ML-HSE06 hybrid DFT predicts that SrGe23C3N2O50 (C2/m, no. 12) (remark: without LO-TO splitting) has a maximum zone-center phonon frequency (no LO-TO splitting) of 1504 cm^-1.
ML-r2SCAN meta-GGA predicts that the scandium tin oxide Sc2SnO5 (Cmcm, no. 63) (remark: without LO-TO splitting) has a maximum zone-center phonon frequency (no LO-TO splitting) of 737 cm^-1.
ML-HSEsol predicts that Nb3AtBr7 (P3m1, no. 156) (remark: without LO-TO splitting) has a maximum zone-center phonon frequency (no LO-TO splitting) of 319 cm^-1.
ML-r2SCAN meta-GGA predicts that full-Heusler Fe2TiSi (remark: without LO-TO splitting) has a maximum zone-center phonon frequency (no LO-TO splitting) of 361 cm^-1.
ML-r2SCAN+rVV10 predicts that KIn5Te8W6Se12 (P21, no. 4) (remark: without LO-TO splitting) has a maximum zone-center phonon frequency (no LO-TO splitting) of 287 cm^-1.
ML-r2SCAN meta-GGA gives CsIO4 (Pnma, no. 62) (remark: without LO-TO splitting) a maximum zone-center phonon frequency (no LO-TO splitting) of 880 cm^-1.
ML-r2SCAN meta-GGA predicts that the strontium aluminum arsenide SrAl2As2 (P2/m, no. 10) (remark: without LO-TO splitting) has a maximum zone-center phonon frequency (no LO-TO splitting) of 372 cm^-1.
ML-r2SCAN+rVV10 gives Sc2Fe4CSe9 (P213, no. 198) (remark: without LO-TO splitting) a maximum zone-center phonon frequency (no LO-TO splitting) of 648 cm^-1.
ML-r2SCAN meta-GGA gives Cu2Ir4Au (Pmm2) (remark: without LO-TO splitting) a maximum zone-center phonon frequency (no LO-TO splitting) of 242 cm^-1.
ML-r2SCAN meta-GGA predicts that the thallium zirconium fluoride TlZr3F15 (P-1, no. 2) (remark: without LO-TO splitting) has a maximum zone-center phonon frequency (no LO-TO splitting) of 645 cm^-1.
ML-r2SCAN meta-GGA gives AlN12C2 (Cm, no. 8) (remark: without LO-TO splitting) a maximum zone-center phonon frequency (no LO-TO splitting) of 2560 cm^-1.
ML-r2SCAN meta-GGA gives Ta18Co4PPd2S15 (Cc, no. 9) (remark: without LO-TO splitting) a maximum zone-center phonon frequency (no LO-TO splitting) of 469 cm^-1.
ML-r2SCAN+U gives VSeO(AsO4)2 (P4/ncc) (remark: without LO-TO splitting) a maximum zone-center phonon frequency (no LO-TO splitting) of 1070 cm^-1.
ML-r2SCAN+U predicts that K2WCl4F2 (C2/m, no. 12) (remark: without LO-TO splitting) has a maximum zone-center phonon frequency (no LO-TO splitting) of 578 cm^-1.
ML-r2SCAN meta-GGA predicts that the strontium lithium niobium oxide Sr3Li4Nb5O17 (P-4, no. 81) (remark: without LO-TO splitting) has a maximum zone-center phonon frequency (no LO-TO splitting) of 823 cm^-1.
ML-r2SCAN+rVV10 gives the tin selenide Sn3Se4 (P21/c, no. 14) (remark: without LO-TO splitting) a maximum zone-center phonon frequency (no LO-TO splitting) of 206 cm^-1.